# Properties predicted by machine learning for possibly hypothetical materials

Calculations on the interface of Na0.5Ag0.5SbO3 with AgSbO3, pseudomorphic on AgNbO3(001) with an ML model of a dielectric-dependent hybrid + spin-orbit coupling (remark: this method failed a lab check) yield a ΔEv (Na0.5Ag0.5SbO3 relative to AgSbO3) of 0.0 eV. With ML-r²SCAN, we obtain for H3MoN3 (Cmcm) an electron effective mass m* of 0.7 m_e. With ML-r2SCAN+D3, we obtain for As22Se40Te38 glass (remark: a learned potential made the glass) a formation energy E_f of 0.1 eV per atom. Calculations on S14Sb26Ta4Te56 glass with ML-r2SCAN+rVV10 (remark: a learned potential made the glass) yield a mass density (ρ) of 5.6 g cm⁻³. With ML-r2SCAN+rVV10, we obtain for the (01-18) surface of Sr2Cd2As2Se (R-3m) a surface energy γ of 0.7 J m-2. With ML-HSE06, we obtain for erythrosiderite (K2FeCl5·H2O) a high-frequency dielectric constant ε∞ of 2.8. Calculations on a-HfO2 with a CrSi3 metal gate with ML-r²SCAN (remark: a learned potential made the glass) yield a work of separation W_sep without relaxation of 1.8 J m-2. Calculations on W6YCa3Si8 (P1) with ML-r²SCAN yield a heat of formation of -0.4 eV per atom. With ML-r2SCAN with HSE06 band edges, we obtain for the Zn_Ga defect in GaMgF5 (C222_1) (remark: further charges may be stable) a (0/−) CTL above the VBM of 3.3 eV. With ML-r2SCAN+rVV10 with HSE06 band edges, we obtain for a Fm-3m TbTe(100) contact to Fm-3m AgBr(100) (remark: this method failed a lab check; 4f levels left out) a Schottky barrier Φn of 0.0 eV. With ML-r2SCAN+rVV10, we obtain for ZnLa5Se4 (Fm-3m) a heat of formation of -1.9 eV per atom. Calculations on FeMnLaCdO6 (Pc) with ML-r2SCAN+U yield an effective hole mass of 1.5 m_e. Calculations on a (100)-oriented CrAs3 surface (Im-3) with ML-PBEsol yield a work function of 5.0 eV. With ML-r2SCAN+rVV10 with HSE06 band edges, we obtain for Fm-3m PbF2(111) on R-3c Ga2O3(0001), fit 2 a ΔEv (PbF2 relative to Ga2O3) of -0.1 eV. Calculations on the Ge–Al antisite pair in Al3Co8Cr4Ge (R-3m) (charge: 0) with ML-r²SCAN yield a ΔE for site exchange of a nearby atom pair of 0.3 eV. With ML-r²SCAN, we obtain for PdNbTi4Th6C8 (Cmcm) a plasma energy of 2.3 eV. With ML-r2SCAN+rVV10, we obtain for B15H27Ni58 glass (2.234 g/cc) (remark: a learned potential made the glass) a ΔEf of 0.1 eV per atom. With ML-r²SCAN, we obtain for a (301)-oriented HoNaRb2F6 surface (I4/m) a surface energy γ of 0.5 J m-2. With ML-r²SCAN, we obtain for Ta5LuSi4 (Amm2) a heat of formation of -0.7 eV per atom. With ML-r2SCAN+rVV10, we obtain for C11H15Nb5O6 (P2_1) an effective hole mass of 8 m_e. With ML-r2SCAN+U+rVV10, we obtain for In2MnI4 (I-42m) an electron effective mass m* of 0.7 m_e. With ML-r²SCAN, we obtain for a (111)-oriented Sc2Mg3Se2S4 surface (Pmna) a surface energy γ of 0.7 J m-2. Calculations on the H_i defect in HfS2 (R-3m) with ML-HSE06 (remark: further charges may be stable) yield a (+/0) CTL above the VBM of 1.8 eV. With ML-HSE06 + spin-orbit coupling, we obtain for the interface of Si0.25Ge0.75 with Al0.375Ga0.625As, pseudomorphic on Ge(001) (remark: this method failed a lab check) a ΔEv (Si0.25Ge0.75 relative to Al0.375Ga0.625As) of 0.6 eV. Calculations on the Sb_Si defect in Si (P6_3/mmc) with ML-r2SCAN with HSE06 band edges (remark: further charges may be stable) yield a (+/0) CTL above the VBM of 0.9 eV. With ML-r²SCAN, we obtain for CdInAlS4 (I-4) a static dielectric constant of 8. Calculations on the H_i defect in WMgCa2O6 (Fm-3m) with ML-r2SCAN with HSE06 band edges (remark: further charges may be stable) yield a (+/0) CTL above the VBM of 3.7 eV. With an ML model of the study of a defect (r2SCAN, against HSE06's band edges), we obtain for interstitial Cl in C11H11NO2 (P21) (remark: further charges may be stable) a formation energy of the defect with the Fermi level at mid-gap, under growth conditions that favour it of 2.4 eV. Calculations on GaCu6Ge (P-6m2) with ML-r²SCAN yield an estimated bandgap of 0.0 eV. Calculations on amorphous Al25Sn62Te13 with ML-r2SCAN with HSE06's shift (remark: a learned potential made the glass; this method failed a lab check) yield an estimated Tauc gap energy ET of 0.6 eV. Calculations on As10S33Se57 glass with ML-r2SCAN+rVV10 (remark: a learned potential made the glass) yield a mass density (ρ) of 3.5 g cm⁻³. Calculations on the 1T-TaSe2/1L BiOBr junction with ML-r2SCAN+rVV10 yield an ideal work of separation (unrelaxed) of 0.2 J m-2.